Surrogate-model predictions for possibly hypothetical materials (not simulated directly):

Compound  Method  Remark  Volumetric mass density [g cm⁻³]
amorphous indium-tellurium-selenium (7 at.% In, 29 at.% Te and 64 at.% Se)  ML-r²SCAN+rVV10  a learned potential made the glass  4.99
a-Hf14.5Al13.3La5.3Mg5O61.9  ML-r²SCAN+rVV10  a learned potential made the glass  6.42
a-Al26.8Si9.5Ti1.5O62.2  ML-r²SCAN+rVV10  a learned potential made the glass  2.98
amorphous In13Ge10Te66Se11  ML-r²SCAN+rVV10  a learned potential made the glass  5.56
a-B27.2Y16.7O36.4N19.6  ML-r²SCAN+rVV10  a learned potential made the glass  3.70
amorphous Sc55Si45 oxynitride with 50% N  ML-r²SCAN+rVV10  a learned potential made the glass  3.37
amorphous Sr55Si45 oxynitride with 19% N  ML-r²SCAN+rVV10  a learned potential made the glass  3.86
a-Ti32.7Si3.5Sc2.7O30.6N30.6  ML-r²SCAN+rVV10  a learned potential made the glass  4.06
amorphous Zr21S79  ML-r²SCAN+rVV10  a learned potential made the glass  3.18
amorphous Sb24Ge5Ga8Se63  ML-r²SCAN+rVV10  a learned potential made the glass  4.93
a-Sn21.1In10.7Ga3.9O64.2  ML-r²SCAN+rVV10  a learned potential made the glass  6.58
amorphous Sn33Ge19Te29Se19  ML-r²SCAN+rVV10  a learned potential made the glass  5.64
tantalum-scandium-boron metallic glass (82 at.% Ta, 8 at.% Sc and 10 at.% B)  ML-r²SCAN  a learned potential made the glass  14.45
amorphous Hf39Y37Zr24 oxide  ML-r²SCAN+rVV10  a learned potential made the glass  6.98
amorphous Mo89Al11  ML-r²SCAN  a learned potential made the glass  9.21
amorphous Pb27Sb26Te39Se8  ML-r²SCAN+rVV10  a learned potential made the glass  6.53
amorphous germanium-antimony-tellurium-sulfur (40 at.% Ge, 17 at.% Sb, 19 at.% Te and 24 at.% S)  ML-r²SCAN+rVV10  a learned potential made the glass  4.87
a-Si17.9P11.2La2.9O68.1  ML-r²SCAN+rVV10  a learned potential made the glass  2.70
amorphous Ta86Ga14 oxide  ML-r²SCAN+rVV10  a learned potential made the glass  7.18
amorphous Sr93B7 oxynitride with 91% N  ML-r²SCAN+rVV10  a learned potential made the glass  3.92
amorphous gallium-germanium-arsenic (24 at.% Ga, 59 at.% Ge and 17 at.% As)  ML-r²SCAN+rVV10  a learned potential made the glass  5.33
molybdenum-aluminum-silicon metallic glass (79 at.% Mo, 10 at.% Al and 11 at.% Si)  ML-r²SCAN  a learned potential made the glass  8.72
amorphous germanium-tellurium-selenium (25 at.% Ge, 44 at.% Te and 31 at.% Se)  ML-r²SCAN+rVV10  a learned potential made the glass  4.91
a-Zn27.4Al21.5O33.7N17.4  ML-r²SCAN+rVV10  a learned potential made the glass  4.26
a-Hf20.9Zn14.1Zr3O62  ML-r²SCAN+rVV10  a learned potential made the glass  8.08
a-Zr16.2Nb10.7Mg8.1Hf1.8O47.3N15.8  ML-r²SCAN+rVV10  a learned potential made the glass  5.33
amorphous hafnium-silver-sulfur (10 at.% Hf, 7 at.% Ag and 83 at.% S)  ML-r²SCAN+rVV10  a learned potential made the glass  3.33
a-Hf23.1Ge3.7Zr3.7La3.4O66.1  ML-r²SCAN+rVV10  a learned potential made the glass  8.14
amorphous cobalt-boron (56 at.% Co and 44 at.% B)  ML-r²SCAN  a learned potential made the glass  7.56
amorphous Sn62Sb25As13 oxide  ML-r²SCAN+rVV10  a learned potential made the glass  6.07
amorphous In76Zn15Sn9 oxide  ML-r²SCAN+rVV10  a learned potential made the glass  6.74
a-In28.2Ba6.1Sn4.1Mg2.5O59.1  ML-r²SCAN+rVV10  a learned potential made the glass  6.39